# Surrogate-model predictions

compound, space group, theory, magnetic energy difference ΔE = E_other − EFM (lowest-energy other order) [meV per magnetic atom]
Ni11CuSn2Te2Se2, P4mm, ML-r2SCAN meta-GGA, -1